La2GeSe4 in Fd-3m, at 300 K / ML-r2SCAN+rVV10 / lattice thermal conductivity: 1.15 W/(m K)
Rb2La2BeTe3Se2 in Pma2, at a temperature of 300 K / ML-r2SCAN+rVV10 / lattice thermal conductivity: 1.12 W/(m K)
Sr2ZnBiSb in Cmc21, at 300 K / ML-r2SCAN meta-GGA / lattice thermal conductivity: 0.99 W/(m K)
K2Zn2Cu2Si3O11 in Imma, at a temperature of 300 K / ML-r2SCAN meta-GGA / lattice thermal conductivity: 2.01 W/(m K)
BaScGe3S in P4mm, at a temperature of 300 K / ML-r2SCAN meta-GGA / lattice thermal conductivity: 2.11 W/(m K)
HfMnIrGe in F-43m, at 300 K / ML-r2SCAN meta-GGA / lattice thermal conductivity: 9.4 W/(m K)
CuS2GaTe4 in I-42m, at 300 K / ML-r2SCAN+rVV10 / lattice thermal conductivity: 2.27 W/(m K)
SrNS in Pnma, at a temperature of 300 K / ML-r2SCAN meta-GGA / lattice thermal conductivity: 2.32 W/(m K)
ordered Ba0.5Sr0.5S3O9 in Cc, at a temperature of 300 K / ML-r2SCAN meta-GGA / lattice thermal conductivity: 0.52 W/(m K)
LiIn5Pd2Se10 in Cmc21, at a temperature of 300 K / ML-r2SCAN+rVV10 / lattice thermal conductivity: 1.26 W/(m K)
V2MgSiSe4 in I-42m, at a temperature of 300 K / ML-r2SCAN meta-GGA / lattice thermal conductivity: 6.9 W/(m K)
HgGeAsP in Cc, at a temperature of 300 K / ML-r2SCAN+rVV10 / lattice thermal conductivity: 1.77 W/(m K)
K2RaIrO4 in I-4m2, at a temperature of 300 K / ML-r2SCAN meta-GGA / lattice thermal conductivity: 1.81 W/(m K)
FrCu3S2 in P-3m1, at a temperature of 300 K / ML-r2SCAN+rVV10 / lattice thermal conductivity: 1.25 W/(m K)
CoZnMnCdSe4 in I-4, at a temperature of 300 K / ML-r2SCAN+rVV10 / lattice thermal conductivity: 4.9 W/(m K)
KDyP2O7 in P21/c, at a temperature of 300 K / ML-r2SCAN meta-GGA / lattice thermal conductivity: 0.76 W/(m K)
CsErMgTe3 in Cmcm, at a temperature of 300 K / ML-r2SCAN+rVV10 / lattice thermal conductivity: 1.12 W/(m K)
BaCaMnO4 in R-3m, at a temperature of 300 K / ML-r2SCAN+U+rVV10 / lattice thermal conductivity: 4.6 W/(m K)
Ga5O3P3 in Pmm2, at a temperature of 300 K / ML-r2SCAN meta-GGA / lattice thermal conductivity: 17.7 W/(m K)
Sm(SO4)(OH) in P21/c, at a temperature of 300 K / ML-r2SCAN meta-GGA / lattice thermal conductivity: 2.42 W/(m K)
BaCaSi in P4/nmm, at a temperature of 300 K / ML-r2SCAN meta-GGA / lattice thermal conductivity: 2.25 W/(m K)
BaMoO4 in Pnma, at a temperature of 300 K / ML-r2SCAN meta-GGA / lattice thermal conductivity: 0.86 W/(m K)
Bi2O2(SO4) in Ccce, at a temperature of 300 K / ML-r2SCAN meta-GGA / lattice thermal conductivity: 1.36 W/(m K)
LuWO4Cl in P-1, at a temperature of 300 K / ML-r2SCAN meta-GGA / lattice thermal conductivity: 2.58 W/(m K)